Formula & Space group & Case & Method & Remark & Result \\
\hline
TaFeOsAl & F-43m & Ta vacancy & ML-r2SCAN with HSE06 band edges & further charges may be stable & transition level ε(0/-) measured from the VBM 0.37 eV \\
amorphous antimony-selenium-sulfur (37 at.% Sb, 45 at.% Se and 18 at.% S) & - & - & ML-r2SCAN+rVV10 & a learned potential made the glass & gravimetric density 4.88 g/cm^3 \\
Yb(CH3ON)2(HCO2)3 & C2 & - & ML-r2SCAN meta-GGA & - & shear modulus G 15.6 GPa \\
NbTi3N2 & #164 & - & ML-r2SCAN meta-GGA & - & E_form -1.30 eV/atom \\
junction between In0.25Ga0.75As and In0.5Al0.4375Ga0.0625As, (001) orientation, at the in-plane lattice constant of InP & - & - & ML-HSE06+SOC & this method failed a lab check & conduction band offset (In0.5Al0.4375Ga0.0625As relative to In0.25Ga0.75As) 0.37 eV \\
a-La15.6Si13.8Y7.8O62.8 & - & - & ML-r2SCAN+rVV10 & a learned potential made the glass & elastic modulus 84 GPa \\
Ce(001) coating on MgO(001) & - & - & ML-r2SCAN+rVV10 & this method failed a lab check & work of separation (WoS) 0.78 J m-2 \\
Mg8CrCu4Ge2O15(001) slab & #10 & - & ML-r2SCAN meta-GGA & - & surface energy per unit area 0.77 J m-2 \\
Sc3Al2Si4CN9 & P21/c & - & ML-r2SCAN meta-GGA & - & E_form -1.48 eV/atom \\
Nd3CuP3 & #12 & - & ML-r2SCAN meta-GGA & - & bulk resistivity at room temperature 71 uOhm cm \\
AgYO2 & #166 & - & ML-r2SCAN meta-GGA & - & bulk elastic modulus 116 GPa \\
amorphous germanium-antimony-selenium (36 at.% Ge, 20 at.% Sb and 44 at.% Se) & - & - & ML-r2SCAN+rVV10 & a learned potential made the glass & formation energy E_f -0.08 eV/atom \\
amorphous hafnium-antimony-tellurium-selenium (5 at.% Hf, 31 at.% Sb, 59 at.% Te and 5 at.% Se) & - & - & ML-r2SCAN with HSE06's shift & a learned potential made the glass; this method failed a lab check & estimated Tauc gap 0.73 eV \\
crystalline W3ZrN4 electrode on Al2O3 & - & - & ML-r2SCAN meta-GGA & a learned potential made the glass & unrelaxed Wad 1.29 J m-2 \\
Ti3TaSi4(001) slab & #6 & - & ML-r2SCAN meta-GGA & - & surface energy per unit area 2.00 J m-2 \\
a-Zn14.4W8.8Si7Ge4.9O64.8 & - & - & ML-r2SCAN+rVV10 & a learned potential made the glass & gravimetric density 4.93 g/cm^3 \\